Machine-learning estimates, not calculations

formula & space group & system & theory & remark & result \\
\hline
hexagonal La2O3 & - & complex of lithium substituting for lanthanum and an oxygen atom occupying a lanthanum site & ML-HSE06 & shallow levels aren't counted & -3/-5 thermodynamic level (from VBM) 3.69 eV \\
4H-SiC & - & Pt_C-N_i pair & estimated HSE06 & shallow levels aren't counted & +3/+2 charge-state transition energy above the VBM 0.44 eV \\
bixbyite In2O3 & - & S_O substitution next to a missing In atom & ML-estimated HSE06 & shallow levels aren't counted & +2/+1 ionization level above the VBM 1.9 eV \\
monoclinic ZrO2 & - & F at a site normally held by O immediately neighbouring Be at a site normally held by Zr & ML-predicted HSE06 & shallow levels aren't counted & +1/-1 thermodynamic level (from VBM) 1.18 eV \\
zinc-blende InP & - & 1NN complex of an empty P lattice site with Sb substituting for In & ML-estimated HSE06 & shallow levels aren't counted & transition level above valence band (+3/+2) 0.27 eV \\
HfO2 & Pca21 & nearest-neighbour pair of one Nb atom in place of a host Hf atom and F at a site normally held by O & ML-estimated HSE06 & shallow levels aren't counted & E(-5/-6) − E_VBM 6.06 eV \\
wurtzite AlN & P63mc & Te in place of one N atom beside S substituting for N & surrogate HSE06 & shallow levels aren't counted & +2/+1 charge-state transition energy above the VBM 4.73 eV \\
InGaZnO4 & P2/m & Ag on In's site next to interstitial Fe, an ordered alloy & estimated HSE06 & shallow levels aren't counted & energy of the +1/0 transition above the valence band top 1.57 eV \\
bixbyite Y2O3 & - & Ni on Y's site next to interstitial Mn & estimated HSE06 & shallow levels aren't counted & ε(+2/+1) − E_V 2.06 eV \\
θ-Al2O3 & - & Ga_Al substitutional defect with one Ca atom in place of a host Al atom as its nearest neighbour & ML-estimated HSE06 & shallow levels aren't counted & thermodynamic charge transition level (+1/0) from the valence band 0.42 eV \\
zinc-blende ZnSe & F-43m & Ag_Zn-Sn_Zn pair & ML-predicted HSE06 & shallow levels aren't counted & +1/-1 thermodynamic level (from VBM) 1.93 eV \\
diamond & - & nearest-neighbour pair of Cd occupying one C site and Be substituting for C & surrogate HSE06 & shallow levels aren't counted & +1/0 charge-state transition energy above the VBM 0.8 eV \\
diamond cubic Si & Fd-3m & O_i defect and Pd substituting for Si on neighbouring sites & ML-estimated HSE06 & shallow levels aren't counted & 0/-1 level, VBM-referenced 0.94 eV \\
GaSb-I & - & Zn atom occupying a Ga site beside a Ta atom occupying a Ga site & ML-HSE06 & shallow levels aren't counted & 0/-1 charge-state transition energy above the VBM 0.04 eV \\
zinc-blende GaP & - & first-neighbour pair formed by Ga at an interstitial site and a single Ti atom replacing Ga & surrogate HSE06 & shallow levels aren't counted & +2/+1 thermodynamic level (from VBM) 1.05 eV \\
anatase TiO2 & - & C at a site normally held by O directly beside Sc substituting for Ti & estimated HSE06 & shallow levels aren't counted & 0/-3 charge-state transition energy above the VBM 3.46 eV \\
β-Si3N4 & P63/m & nearest-neighbour configuration of Ca on the Si sublattice and the P-on-N substitution & ML-HSE06 & shallow levels aren't counted & transition level above valence band (-1/-2) 3 eV \\
zircon-type HfSiO4 & - & cobalt interstitial beside beryllium in place of one silicon atom & estimated HSE06 & shallow levels aren't counted & 0/-1 ionization level above the VBM 4.34 eV \\
wurtzite BeO & - & Re on Be's site next to interstitial Li & ML-HSE06 & shallow levels aren't counted & position of the +4/+3 level above the VBM 1.42 eV \\
β-Ga2O3 & - & C at a site normally held by Ga as a nearest neighbour of a single Mo atom replacing Ga & estimated HSE06 & shallow levels aren't counted & +3/+2 thermodynamic level (from VBM) 1.92 eV \\
zinc-blende GaAs & - & one Ni atom in an interstitial position as a nearest neighbour of substitutional Mg on the Ga site & surrogate HSE06 & shallow levels aren't counted & (+1/0) level measured from the valence band maximum 0.37 eV \\
wurtzite GaN & - & interstitial Li next to interstitial N & surrogate HSE06 & shallow levels aren't counted & +1/0 level relative to the VBM 1.72 eV \\
HfZrO4 & Pc & one I atom in place of a host O atom and substitutional Ga on the Hf site on neighbouring sites, an ordered alloy & ML-estimated HSE06 & shallow levels aren't counted & thermodynamic 0/-2 level above the valence band 4.96 eV \\
alpha-quartz SiO2 & P3221 & Te_O-F_i pair & estimated HSE06 & shallow levels aren't counted & +2/+1 ionization level above the VBM 0.52 eV \\
zinc-blende ZnS & F-43m & Sc_Zn-H_i pair & ML-predicted HSE06 & shallow levels aren't counted & (+2/0) level measured from the valence band maximum 1.5 eV \\